SrO(100) (Fm-3m) covered by C(100) (Fd-3m) was studied in ML-r²SCAN+rVV10 with HSE06 band edges, where its Ev(C) - Ev(SrO) equals -0.49 eV.
RbPrSe2(10-14) (R-3m) covered by SnO2(100) (P42/mnm), coincidence cell 3 was studied in ML-r²SCAN+rVV10 with HSE06 band edges (remark: 4f levels left out), where its Ev(SnO2) - Ev(RbPrSe2) equals -2.54 eV.
GeSb2Te4(0001) (R-3m) covered by KF(100) (Fm-3m) was studied in ML-r²SCAN+rVV10 with HSE06 band edges, where its Ev(KF) - Ev(GeSb2Te4) equals -3.35 eV.
Within ML-r²SCAN+rVV10 with HSE06 band edges, CoF2(100) (P42/mnm) covered by HfSiO4(100) (I41/amd), coincidence cell 2 is found to have an Ev(HfSiO4) - Ev(CoF2) of -1.14 eV.
PbS(100) (Fm-3m) covered by KMgF3(100) (Pm-3m) was studied in ML-r²SCAN+rVV10 with HSE06 band edges, where its Ev(KMgF3) - Ev(PbS) equals -4.94 eV.
Within ML-r²SCAN+rVV10 with HSE06 band edges, InGaO3(10-12) (P63/mmc) covered by GdNbO4(010) (C2/c) (remark: 4f levels left out) is found to have an Ev(GdNbO4) - Ev(InGaO3) of 0.14 eV.
In2O3(100) (Ia-3) covered by NaBr(110) (Fm-3m) was studied in ML-r²SCAN+rVV10 with HSE06 band edges, where its Ev(NaBr) - Ev(In2O3) equals 0.27 eV.
Within ML-r²SCAN+rVV10 with HSE06 band edges, FeSi(100) (P213) covered by LaGaO3(001) (Pnma) is found to have an Ev(LaGaO3) - Ev(FeSi) of -3.06 eV.
NaScS2(10-14) (R-3m) covered by SiO2(110) (I-42d) was studied in ML-r²SCAN+rVV10 with HSE06 band edges, where its Ev(SiO2) - Ev(NaScS2) equals -3.14 eV.
InGaAs2(112) (P-4m2) [zincblende (110)] covered by Ca3AsN(110) (Pnma) was studied in ML-r²SCAN+rVV10 with HSE06 band edges, where its Ev(Ca3AsN) - Ev(InGaAs2) equals 0.27 eV.
Sb2S3(100) (Pnma) covered by Fe2O3(01-12) (R-3c) was studied in ML-r²SCAN+rVV10 with HSE06 band edges, where its Ev(Fe2O3) - Ev(Sb2S3) equals -0.99 eV.
InSe(0001) (P-6m2) covered by RuSi(100) (P213) was studied in ML-r²SCAN+rVV10 with HSE06 band edges, where its Ev(RuSi) - Ev(InSe) equals 0.76 eV.
Within ML-r²SCAN+rVV10 with HSE06 band edges, NbRuSb(110) (F-43m) covered by PbS(100) (Fm-3m) is found to have an Ev(PbS) - Ev(NbRuSb) of -0.17 eV.
Fm-3m KCl(100) on Fdd2 Sr3P4(010) was studied in ML-r²SCAN+rVV10 with HSE06 band edges, where its Ev(KCl) - Ev(Sr3P4) equals -4.18 eV.
Within ML-r²SCAN+rVV10 with HSE06 band edges, CaMg2N2(0001) (P-3m1) covered by CaS(100) (Fm-3m) is found to have an Ev(CaS) - Ev(CaMg2N2) of -1.48 eV.
Within ML-r²SCAN+rVV10 with HSE06 band edges, Ba2ZnAs2(010) (Ibam) covered by Al2O3(01-12) (R-3c) is found to have an Ev(Al2O3) - Ev(Ba2ZnAs2) of -4.17 eV.
BaTiO3(010) (Amm2) covered by GaF3(11-20) (R-3c) was studied in ML-r²SCAN+rVV10 with HSE06 band edges, where its Ev(GaF3) - Ev(BaTiO3) equals -3.53 eV.
Within ML-r²SCAN+rVV10 with HSE06 band edges, BaSrTi2O6(100) (I4mm) [perovskite (110)] covered by BaS(100) (Fm-3m) is found to have an Ev(BaS) - Ev(BaSrTi2O6) of 1.38 eV.
Within ML-r²SCAN+rVV10 with HSE06 band edges, P4mm PbTiO3(100) on P3221 SiO2(10-10) is found to have an Ev(PbTiO3) - Ev(SiO2) of 1.98 eV.
MnTiO3(01-12) (R-3) covered by GaP(110) (F-43m) was studied in ML-r²SCAN+rVV10 with HSE06 band edges, where its Ev(GaP) - Ev(MnTiO3) equals 1.23 eV.
ZnS(10-10) (P63mc) [4H polytype] covered by Li2AgSb(100) (F-43m) was studied in ML-r²SCAN+rVV10 with HSE06 band edges, where its Ev(Li2AgSb) - Ev(ZnS) equals 2.94 eV.
R3c ZnSnO3(11-20) on I-42d CuAlSe2(110) was studied in ML-r²SCAN+rVV10 with HSE06 band edges, where its Ev(ZnSnO3) - Ev(CuAlSe2) equals -2.42 eV.
Within ML-r²SCAN+rVV10 with HSE06 band edges, AgGaS2(110) (I-42d) covered by BAs(100) (F-43m) is found to have an Ev(BAs) - Ev(AgGaS2) of 1.30 eV.
Within ML-r²SCAN+rVV10 with HSE06 band edges, F-43m GaN(110) on I4/mmm Sr4As2O(110) is found to have an Ev(GaN) - Ev(Sr4As2O) of -1.85 eV.